Estimates, from a fitted model

Columns: ML-estimated band gap [electron volts]; ML-estimated bulk modulus [GPa]
NbCuBi2S4 (Fddd), 1.07 42
KYb(PS3)2, 1.87 27
CsScC3O8, 5.65 38
Mg2GaAgTe4, 1.90 40
BaGa2Si0.08Ge0.92Se6, 2.40 37
Li5ZrMnReN6, 1.54 110
CaBa2In2P4, 1.19 47
CsTi5LaO12, 3.26 120
Mg3MoN4, 3.10 120
lutetium scandate, 5.90 180
Bi3LuS6, 0.99 47
Ga1.8Sb0.2Te0.3, 0.82 47
SrZnSiSeO3, 4.25 77
Na4CdP2, 1.52 26
Co0.08Mg1.92Mn3O8, 1.64 160
In1.05Ag1.94Se1.06, 0.60 62
Cu3La2Nd4O12, 1.73 130
Zn0.2In0.8Sb0.8Te0.2, 0.48 46
KCu3Ge2O6, 2.54 63
YTlP2S6, 2.67 27
Ta3IrO8, 1.78 250
As5Ca4S7Sb3Te3, 1.22 36
NaErP12S32, 2.82 14
Ca0.6Sn0.4S, 1.91 52